In place of calculations or measurements, all entries below give a machine-learned model's estimate of what the named method would yield. Some random noise has been added.

Modelling the Au adatom immediately neighbouring one O atom in place of a host Mo atom in monolayer MoTe2 with ML-estimated HSE06, one finds that the association energy (energy released on pairing, with all species neutral) is about 1.7 eV.
[ML-estimated r2SCAN] The relaxed work of adhesion for Zn(0001) on anti-CdI2-type Ta2C(01-12) with 3.3e14 O atoms per square centimetre between them (remark: not checked against measurements) is 1.6 J/m2.
Applied to the K/Si(001) heterointerface hosting the Ni_i defect (remark: an idealized interface), ML-estimated r2SCAN gives the dopant segregation energy (positive if the dopant prefers the semiconductor interior to every interface site) as -0.9 eV.
Note that the ML-estimated HSE06 binding energy (separated minus paired, all defects neutral) for Zn at an interstitial site immediately neighbouring one Ru atom in an interstitial position in Ge (Fd-3m) is about 1.2 eV.
Note that the ML-estimated HSE06 defect binding energy (pair and separate parts all uncharged, positive means bound) for a defect pair in anatase TiO2 with Na at a site normally held by Ti next to interstitial Au is about 2.4 eV.
If you need the segregation energy per dopant atom for interstitial Al at the buried interface of amorphous ScTaO4-covered Si(001) (remark: an idealized interface; a learned potential made the glass), ML-estimated r2SCAN gives -2.10 eV.
We report the ML-estimated HSE06 interstitial-to-cluster binding energy for the vacancy-centred C2V cluster in silicon with the Cl_i defect attached (remark: all defects neutral) as 4.9 eV.
The neutral-pair binding energy (positive when the pair is more stable than its separate neutral parts) obtained with ML-estimated HSE06 for substitutional Y on the Si site next to Mg on a host lattice site in silicon is 2.3 eV.
For P substituting for Se adjacent to the Mo-on-W substitution in WSe2 (P63/mmc) (remark: all defects neutral), the defect-pair binding energy at the ML-estimated HSE06 level of theory is 0.6 eV.
ML-estimated HSE06 | the F_i defect held at a cluster of three Be substituted next to a vacancy in germanium | attachment energy (one extra neutral interstitial joining a neutral cluster, positive if bound) | 3.5 eV
ML-estimated r2SCAN | Hf(0001)/Mo-ended A15-type Mo3Si(110) with an amount of N equivalent to 1.18 ML between film and substrate (remark: not checked against measurements) | relaxed work of separation | about 3.0 J/m2
